Surrogate-model predictions

estimated r2SCAN+rVV10 gives CuAu(101) on TiSi(110) (FeB structure) (remark: this method has passed no lab check, and failed one on pairs that react) a work of interfacial separation per unit area of 2.38 J/m². estimated r2SCAN+rVV10 gives C2/m Al2O3(100) on Fddd RuGa2(111) an interface separation energy of 0.48 J/m². estimated r2SCAN+rVV10 predicts that a tetragonal MgSiAs2(001)/orthorhombic CsPbBr3(010) stack has an interface separation energy of 0.72 J/m². estimated r2SCAN+rVV10 predicts that a tetragonal AgGaSe2(101)/orthorhombic KAs(010) stack has an interface separation energy of 0.34 J/m². estimated r2SCAN+rVV10 predicts that I41md TaP(001) on P-1 Mg2V2O7(001) (remark: this method failed a lab check: work of separation) has an interface separation energy of 2.7 J/m². estimated r2SCAN+rVV10 gives an orthorhombic YSi(111)/hexagonal Mo2GaC(10-12) stack an interface separation energy of 2.73 J/m². estimated r2SCAN+rVV10 gives a tetragonal SrGa4(112)/B1 HoN(100) stack (remark: this method failed a lab check: work of separation) an interface separation energy of 1.07 J/m². estimated r2SCAN+rVV10 predicts that a cubic BeS(110)/cubic C(100) stack has an interface separation energy of 1.81 J/m². estimated r2SCAN+rVV10 gives an orthorhombic HfSi(210)/AlB2-type ThNi2(10-11) stack an interface separation energy of 2.87 J/m². estimated r2SCAN+rVV10 predicts that a tetragonal Mn2Au(103)/trigonal CaCd2P2(10-11) stack (remark: this method failed a lab check: work of separation) has an interface separation energy of 1.38 J/m². estimated r2SCAN+rVV10 gives a B1 NdTe(100)/B1 CdO(100) stack (remark: this method failed a lab check: work of separation) an interface separation energy of 1.52 J/m². estimated r2SCAN+rVV10 gives a hexagonal YGa2(0001)/trigonal SrMg2Sb2(0001) stack (remark: this method failed a lab check: work of separation) an interface separation energy of 1.36 J/m².